Calculated results with some random noise added

We ran approximate HSE06 hybrid DFT on C on O's site next to interstitial H in alpha-quartz SiO2 in P3221 and found that its binding energy (positive if they attract) (C_O(0) + H_i(-1) → C_O–H_i(-1)) is 4.54 eV.
We ran approximate HSE06 hybrid DFT on the As_Si–Ge_Si complex in diamond cubic silicon in Fd3̄m and found that its binding energy (positive if they attract) (Fermi level at mid-gap) is 0.26 eV.
When the Al_Ga–S_N complex in α-gallium(III) nitride is calculated with approximate HSE06 hybrid DFT, the binding energy (positive if they attract) (Fermi level at the conduction band's bottom) is 0.39 eV.
When the F_O–Hf_Al complex in α-aluminum oxide in R3̄c is calculated with approximate HSE06 hybrid DFT, the binding energy (positive if they attract) (F_O(-1) + Hf_Al(-1) → F_O–Hf_Al(-2)) is 2.73 eV.